# Surrogate-model predictions for real and hypothetical materials (not calculations)

* Si3Ge2S2 (P-4m2, No. 115), (0 0 1) face: ML-r²SCAN+D4 ionisation energy 5.09 eV
* CaSb2F12 (P-1, No. 2), (0 0 1) face: ML-r²SCAN+rVV10 ionisation energy 10.27 eV
* InB2TeSe2 (P222_1, No. 17), (1 0 0) face: ML-r²SCAN+rVV10 ionisation energy 4.98 eV
* C11H12N4 (C2/c), (100) surface: ML-r²SCAN+rVV10 ionisation energy 4.82 eV
* Mg5Cu2O7 (C2/m, No. 12), (4 0 1) face: ML-r²SCAN ionisation energy 4.50 eV
* ordered In0.6Al0.4N (Pna2_1, No. 33), (3 2 0) face: ML-r²SCAN+rVV10 ionisation energy 5.38 eV
* SrAl2Te4 (Cccm, No. 66), (0 1 0) face: ML-r²SCAN+rVV10 ionisation energy 4.37 eV
* FeSbSe (P2_1/c, No. 14), (0 1 0) face: ML-r²SCAN ionisation energy 4.81 eV